Estimates, from a fitted model

For each compound: ML-estimated bandgap [eV]; ML-estimated energy of formation [eV/atom]; ML-estimated linear thermal expansion coefficient [10⁻⁶/K]; ML-estimated melting point [kelvins]; ML-estimated thermal conductivity [W/(m K)]
Ge2 O7 Sr1 Zr1: 5.3 -2.77 4.1 1826 2.40
HfSe1.9S0.1: 1.2 -1.49 13 1662 4.24
Nd0.1La0.9I3: 3.2 -1.75 26 1032 0.56
Li2HfMoO6: 3.2 -2.68 14 1530 2.87
Ca1 Co8 Nd7 O24: 1.0 -2.56 10 1942 3.86
As0.97P0.03: 0.69 0.00 20 803 6.3
Sm0.5Nd0.5FeO3: 2.0 -2.81 10 1935 3.85
As1 Rh1 Se1: 1.0 -0.67 8 1601 10.5
GdIn0.15Al2.85B4O12: 6.9 -3.15 6.5 1610 6.4
Ba1 N1 O2 P1: 5.5 -2.47 12 1626 3.13
C2H6Mg: 5.6 -0.16 20 468 5.3
Na2.4K0.6Sb: 1.1 -0.55 31 990 1.41
Cd3 K1 S3 Se2 Y1: 2.3 -1.29 11 1402 1.52
Ce1 Cl1 Te1: 1.6 -2.16 17 1556 1.24
Cl1 Mo1 O1: 1.9 -1.56 13 1180 8.2
RbHgBi0.96Sb0.04Se3: 1.4 -0.60 22 872 0.327